Estimates for ideal, clean interfaces

{"formula": "hexagonal Dy (10-10)/rhombohedral Y2C (0001) interface", "xc": "ML-predicted r²SCAN+rVV10", "work per unit area to separate the interface into two free surfaces [J m⁻²]": 1.72}